Estimates for ideal, clean interfaces

{"formula": "P63/mmc Mo2GaC(0001) on R-3 CaSnO3(0001)", "xc": "ML-estimated r2SCAN+rVV10", "remark": "this method failed a lab check: work of separation", "separation work [J/m^2]": 1.8}
{"formula": "rock-salt InTe(111) on a cubic HfB12(100) substrate", "xc": "ML-estimated r2SCAN+rVV10", "separation work [J/m^2]": 1.53}